Approximate values from a learned model for materials that may not exist (not first-principles results):

compound & space group & case & functional & remark & result \\
\hline
Ba5IrAu2 & C2/c & - & ML-DFT (r2SCAN) & - & λ × ρ$_{0}$ 52.6 ×10⁻¹⁶ Ω m² \\
Cd$_{3}$SbO$_{7}$In & Pna2$_{1}$, #33 & - & ML-DD-r²SCANH with spin-orbit coupling & - & difference between the lowest direct and fundamental band gaps (E$_{dir}$ − E$_{g}$) in DD-r2SCANH 0.015 eV \\
NbAlZnAu3 & Imm2 & - & ML-DFT (r2SCAN) & - & predicted band gap with SOC 0.00 eV \\
SnS2 & P63mc & Sb on Sn's site, in the growth that favours it most & ML-r²SCAN+rVV10 with HSE06 band edges & further charges may be stable & ΔE$_{f}$(q = 0) with the Fermi energy at the VBM 0.42 eV \\
ScCs$_{2}$Br$_{5}$ & I4mm, #107 & - & ML-r²SCAN+rVV10 & - & volume per atom 38.2 Å^3/atom \\
InY$_{2}$Sr$_{6}$Sb$_{3}$Te$_{18}$ & P6$_{3}$/m, #176 & - & ML-DFT (r2SCAN) & - & electron–LO-phonon coupling constant α$_{e}$ 1.00 \\
Sn5AsTe4 & I4 & - & ML-r²SCAN+rVV10 & - & interband part of Im ε(ω) at a photon energy of 1.5 eV 57.0 \\
AuNi$_{4}$In & P3m1, #156 & - & ML-DFT (r2SCAN) & probably metallic, and in good metals electrons carry most of the heat & κ$_{L}$,min 0.90 W m⁻¹ K⁻¹ \\
Na$_{3}$SbO$_{3}$ & I$\bar{4}$3m, #217 & C$_\text{O}$ center & ML-hybrid DFT (HSE06) & further charges may be stable & transition level ε(0/-1) measured down from the CBM 0.98 eV \\
SnGa$_{2}$Ru$_{9}$ & P4/mmm, #123 & - & ML-DFT (r2SCAN) & - & formation energy with SOC 0.01 eV/atom \\
IrGaGe$_{3}$ & I4mm, #107 & - & ML-DFT (r2SCAN) & - & reflectivity for light of wavelength 633 nm 56.2 % \\
GaGeAsSe & P3m1 & - & ML-r²SCAN+rVV10 & - & vibrational free energy at 200 K 6.2 meV per atom \\
NdNi₂Ti₂C & #139 & - & ML-DFT (r2SCAN) & - & Young's modulus (Y) 145 GPa \\
Ti3BiAs2 & C2/m & - & ML-DFT (r2SCAN) & - & density of states at the Fermi level 0.537 per eV per atom \\
SnMn$_{2}$Sr$_{2}$O$_{8}$ & C2/m, #12 & - & ML-r²SCAN+U & - & valence-band separation E$_{v1}$ − E$_{v2}$ within the VBM spin channel 0.119 eV \\
Pu$_{2}$ULi$_{3}$S$_{6}$ & C2/m, #12 & - & ML-DFT (r2SCAN) & - & cohesive energy E$_{c}$ 4.73 eV/atom \\